Values estimated by a neural network for known or invented materials (not calculations).

At the ML-r2SCAN shifted to the HSE06 gap level, Sc2SnS5 (#44) shows a theoretical maximum power conversion efficiency of a 0.5 μm thick solar cell from direct absorption of 14.7 %.

At the ML-r²SCAN level, ZrSi2Ge2PbO11 (#136) shows a predicted minimum direct energy gap of 4.19 eV.

According to ML-r2SCAN+rVV10, CrGaS3 (#11) has a mean phonon frequency of 242 cm⁻¹.

At the ML-r2SCAN+rVV10 with HSE06 band edges level, the platinum monogermanide (001)/trigonal germanium dioxide (10-11) contact (remark: this method failed a lab check) shows a Schottky barrier Φ_p of 3.88 eV.

According to ML-r²SCAN, Sc8Cu2Zn (#12) has a cohesive energy of 3.86 eV/atom.

At the ML-r2SCAN+rVV10 level, Fm-3m MgO(100) on Pnma YCuS2(100) shows an interfacial dipole of -1.20 eV.

According to ML-r2SCAN+rVV10, Na2Ag2GeSe4 (#70) has a calculated density of 4.97 g/cm³.

According to ML-r²SCAN, RbK3(NO3)4 (#155) has an energy offset of the second conduction band from the first of 0.39 eV.